These notes report only estimates from a machine-learned model of what the named methods would give, not calculations or measurements. Some random noise has been added.

In the case of the Rh(111)/rhombohedral perovskite-type LaAlO3(10-10) stack with O impurities at 6.4e14 cm⁻² between the layers (remark: this method failed a lab check: a work of adhesion's change between two substrates), the work of adhesion (energy per area to part the interface into relaxed surfaces, leaving the impurity where the energy is lower) from estimated r2SCAN+rVV10 is 1.0 J/m2.
Turning to Pt(001) on Hf-ended orthorhombic perovskite-type SrHfO3(010) with C at a dose of 1.1e15 cm^-2 where the two meet (remark: not checked against measurements), the estimated r2SCAN work of separation (relaxed separated slabs minus the joined interface, per unit area, with the impurity on its preferred side) amounts to 1.2 J/m2.
Result for Au(111) in contact with Mo-ended rhombohedral MoB2-type MoB2(0001) across an interface containing 1.1e15 atoms/cm² of Ti (remark: this method has passed no lab check, and failed one on pairs that react), estimated r2SCAN+rVV10 level, work of adhesion (energy per area to part the interface into relaxed surfaces, leaving the impurity where the energy is lower): 4.7 J/m2.
Modelling TiN(001) deposited over 7.4 Cl atoms per square nanometre on CrB-type VB(101) (remark: this method has passed no lab check, and failed one on pairs that react) with estimated r2SCAN+rVV10, one finds that the relaxed work of adhesion is 0.8 J/m2.
